{"compound": "In2Ge2TeSe", "space_group": "R3m, No. 160", "method": "ML-DD-r²SCANH with spin-orbit coupling", "estimated VBM–CBM gap [eV]": 0.6}
{"compound": "CoYSe5", "space_group": "Cmcm, No. 63", "method": "ML-HSE06", "estimated VBM–CBM gap [eV]": 0.0}
{"compound": "C10H15AtCuHf2Te2S", "space_group": "P-1, No. 2", "method": "ML-HSE06", "estimated VBM–CBM gap [eV]": 2.4}
{"compound": "CrNa2Rb2Te4", "space_group": "P42/nmc, No. 137", "method": "ML-HSE06", "estimated VBM–CBM gap [eV]": 0.5}
{"compound": "In8SbP7", "space_group": "P3m1, No. 156", "method": "ML-HSE06", "estimated VBM–CBM gap [eV]": 0.8}
{"compound": "In3SiGeTe7", "space_group": "P-31m, No. 162", "method": "ML-HSE06", "estimated VBM–CBM gap [eV]": 0.1}
{"compound": "Be6Mg3K2Po2Te8", "space_group": "Pmmn, No. 59", "method": "ML-G0W0 with spin-orbit coupling", "estimated VBM–CBM gap [eV]": 2.3}
{"compound": "C20H14ClNO4", "space_group": "Pmn21, No. 31", "method": "ML-HSE06", "estimated VBM–CBM gap [eV]": 3.3}
{"compound": "Cu2F5", "space_group": "P-1", "method": "ML-HSE06", "estimated VBM–CBM gap [eV]": 1.2}
{"compound": "CrNbWO6", "space_group": "C2/c", "method": "ML-HSE06", "estimated VBM–CBM gap [eV]": 0.9}
{"compound": "Ce2S3", "space_group": "Pnma, No. 62", "method": "ML-HSE06", "estimated VBM–CBM gap [eV]": 1.3}
{"compound": "Bi2SSe2", "space_group": "P-3m1", "method": "ML-HSE06", "estimated VBM–CBM gap [eV]": 1.0}
{"compound": "Hf5S4", "space_group": "R-3m", "method": "ML-HSE06", "estimated VBM–CBM gap [eV]": 0.0}
{"compound": "Au2AgK3S2O4", "space_group": "P-1, No. 2", "method": "ML-HSE06", "estimated VBM–CBM gap [eV]": 2.6}
{"compound": "CaRb6Cl8", "space_group": "R-3, No. 148", "method": "ML-DD-RSH-CAM with spin-orbit coupling", "estimated VBM–CBM gap [eV]": 8.9}
{"compound": "Rb2MnSn2O7", "space_group": "P42/mnm", "method": "ML-HSE06", "estimated VBM–CBM gap [eV]": 2.6}
{"compound": "VIn2Cd4Li5S12", "space_group": "C2, No. 5", "method": "ML-GW (G₀W₀@r²SCAN)", "estimated VBM–CBM gap [eV]": 2.2}
{"compound": "In4Li3KSe2O6", "space_group": "F222, No. 22", "method": "ML-DD-RSH-CAM", "estimated VBM–CBM gap [eV]": 3.3}
{"compound": "FeCoMn14O16", "space_group": "Pmmm, No. 47", "method": "ML-HSE06", "estimated VBM–CBM gap [eV]": 2.3}
{"compound": "ZrHfGeN2", "space_group": "C2/m, No. 12", "method": "ML-HSEsol", "estimated VBM–CBM gap [eV]": 0.0}
{"compound": "Rb2MgZn2Pb2H10", "space_group": "C2/m", "method": "ML-HSE06", "estimated VBM–CBM gap [eV]": 2.2}
{"compound": "Hf11LiTl3Se24", "space_group": "P-1, No. 2", "method": "ML-HSE06", "estimated VBM–CBM gap [eV]": 1.5}
{"compound": "Mg2CuCaSe4", "space_group": "Cmcm, No. 63", "method": "ML-HSE06", "estimated VBM–CBM gap [eV]": 0.0}
{"compound": "Ti15MoHf16O48", "space_group": "I4mm, No. 107", "method": "ML-HSE06", "estimated VBM–CBM gap [eV]": 1.1}